ML-r2SCAN+rVV10 and HSE06 predicts that HfPd2O6 (space group P-31m, #162) has a refractive index of 2.67.

ML-r2SCAN+rVV10 predicts that Na2Si(OH)6 (space group R-3, #148) has a distance to the next conduction band of 2.98 eV.

ML-r2SCAN gives Ru2MnPtPd2Ga2 (space group P-4m2, #115) a volume of 14.2 Å³/atom.

ML-r2SCAN predicts that In8Ir7Pd8Rh (space group R-3m, #166) has a reflectance (633 nm) of 60.1 %.